{"formula": "NiSi₂(110)/ML PtSe₂", "xc": "ML-r²SCAN+rVV10 with HSE06 band edges", "remark": "this method failed a lab check", "n-type barrier height [eV]": 0.82}
{"formula": "Co(0001)/ML h-BN", "xc": "ML-r²SCAN+rVV10 with HSE06 band edges", "remark": "this method failed a lab check", "n-type barrier height [eV]": 2.12}